Learned estimates of DFT results for known or invented materials:

cubic GeMn4Si3 [Im-3m], (110) facet / ML-r2SCAN meta-GGA / work function: 4.5 eV
tetragonal AgAlSe2(103) covered by tetragonal LuVO4(100) / ML-r²SCAN+rVV10 with HSE06 band edges / valence offset (film less substrate): -3.1 eV
glassy In24Si17Sb59 (at.%) / ML-r²SCAN+rVV10 (remark: a learned potential made the glass) / formation energy: 0.1 eV/atom
P63/mmc Nb2GaC(0001) on F-43m CdS(100) / ML-r²SCAN+rVV10 with HSE06 band edges (remark: this method failed a lab check) / electron barrier: 0.5 eV